Estimated by a model fitted to DFT

Task: estimate the ML-DFT-HSE06 result for the manganese interstitial neighboring sulfur at a substitutional site (Mnᵢ–S_Si) in silicon (Si).
Answer: complex binding energy (isolated defects minus complex) for (S_Si-Mnᵢ)× formed from S_Si× + Mnᵢ× 1.5 eV

Q: What does ML-DFT-HSE06 give for the sodium interstitial neighboring zinc on the tungsten site (Naᵢ–Zn_W) in 2H-tungsten diselenide?
A: The complex binding energy (isolated defects minus complex) for Fermi energy at the valence band edge is 0.26 eV.

Task: estimate the ML-estimated DFT-HSE06 result for titanium on the zirconium site neighboring tellurium on the oxygen site (Ti_Zr–Te_O) in m-zirconium dioxide.
Answer: complex binding energy (isolated defects minus complex) for Fermi energy at mid-gap 0.98 eV

Task: estimate the surrogate DFT-HSE06 result for tellurium on the oxygen site neighboring carbon on the lanthanum site (Te_O–C_La) in hexagonal lanthana.
Answer: complex binding energy (isolated defects minus complex) for (C_La-Te_O)′′′ formed from C_La′′′ + Te_O× 2.41 eV

Task: estimate the ML-DFT-HSE06 result for a hafnium monovacancy neighboring yttrium on the hafnium site (V_Hf–Y_Hf) in m-hafnia.
Answer: complex binding energy (isolated defects minus complex) for (Y_Hf-V_Hf)′′′′′ formed from Y_Hf′ + V_Hf′′′′ -0.62 eV

Task: estimate the ML-estimated DFT-HSE06 result for iron on the aluminum site neighboring carbon on the oxygen site (Fe_Al–C_O) in α-aluminum oxide.
Answer: complex binding energy (isolated defects minus complex) for (C_O-Fe_Al)′ formed from C_O′ + Fe_Al× 1.28 eV

Task: estimate the ML-estimated DFT-HSE06 result for gallium at a substitutional site neighboring chlorine at a substitutional site (Ga_Ge–Cl_Ge) in germanium (Ge).
Answer: complex binding energy (isolated defects minus complex) for Fermi energy at the valence band edge 1.39 eV

Task: estimate the ML-estimated DFT-HSE06 result for the cobalt interstitial neighboring an oxygen monovacancy (Coᵢ–V_O) in β-gallium(III) oxide.
Answer: complex binding energy (isolated defects minus complex) for neutral pair from neutral constituents 0.36 eV

Task: estimate the ML-estimated DFT-HSE06 result for Sr on Si's site next to interstitial C in beta-Si3N4 (P63/m).
Answer: complex binding energy (isolated defects minus complex) for (Sr_Si-Cᵢ)′′ formed from Sr_Si′′ + Cᵢ× 1.02 eV

Q: What does surrogate DFT-HSE06 give for titanium on the tin site neighboring sodium on the tin site (Ti_Sn–Na_Sn) in rutile stannic oxide?
A: The complex binding energy (isolated defects minus complex) for (Na_Sn-Ti_Sn)′′′ formed from Na_Sn′′′ + Ti_Sn× is 0.39 eV.

Q: What does ML-estimated DFT-HSE06 give for sulfur on the oxygen site neighboring phosphorus on the silicon site (S_O–P_Si) in α-quartz silicon dioxide (No. 154)?
A: The complex binding energy (isolated defects minus complex) for Fermi energy at mid-gap is 0.24 eV.

Q: What does surrogate DFT-HSE06 give for magnesium on the gallium site neighboring copper on the gallium site (Mg_Ga–Cu_Ga) in gallium(III) nitride (GaN)?
A: The complex binding energy (isolated defects minus complex) for (Cu_Ga-Mg_Ga)′ formed from Cu_Ga× + Mg_Ga′ is 0.13 eV.